## Ti6AuAl5 (P2/m)
ML-DFT-r2SCAN results
E_f: -0.45 eV atom⁻¹

## Sr3La3Y5Mg24 (Cm)
ML-DFT-r2SCAN results
bulk elastic modulus: 35.5 GPa

## WNiB2 (Pnma)
ML-DFT-r2SCAN results
electrical resistivity at 300 K: 26.2 uOhm cm

## Sr2ZnRhO6 (P-1)
ML-G0W0 with spin-orbit coupling results
predicted band gap Eg: 1.12 eV